| formula | space group | theory | remark | result |
|---|---|---|---|---|
| Pt3Ba2 | P-3m1, #164 | ML-r2SCAN+rVV10 | - | bare plasma frequency ω_pl 2.73 eV |
| (010)-oriented VZnO3F surface | Pca21, #29 | ML-r2SCAN+rVV10 | - | valence band maximum below the vacuum level 8.17 eV |
| V4As3–diamond(100) interface | - | ML-r2SCAN meta-GGA | - | γ_int 4.20 J m⁻² |
| melt-quenched amorphous silicon titanium aluminum oxide (Si0.43Ti0.41Al0.16O1.92) | - | ML-r2SCAN meta-GGA | a learned potential made the glass | estimated band gap including tail states 3.07 eV |